* rubidium mercury fluoride (Rb3HgF6) (space group P21/c): ML-r2SCAN CBM effective mass 22.6 m0
* Cu3HgN8F8 (space group Cmmm): ML-r2SCAN+rVV10 CBM effective mass 16.5 m0
* C23H29O4P (space group P1): ML-r2SCAN+rVV10 CBM effective mass 9.4 m0
* Ba1 Ce3 Cu2 Ge1 S10 Tm1 (space group P63): ML-r2SCAN CBM effective mass 11.4 m0
* BiRhSe (space group P21/c): ML-r2SCAN CBM effective mass 0.44 m0
* SrPbCdO4 (space group P2/m): ML-r2SCAN CBM effective mass 0.30 m0
* potassium silver tantalum sulfide (K2AgTaS4) (space group P32): ML-r2SCAN+rVV10 CBM effective mass 2.74 m0
* Br4 Cl1 Rb5 (space group I4/mmm): ML-r2SCAN+rVV10 CBM effective mass 0.40 m0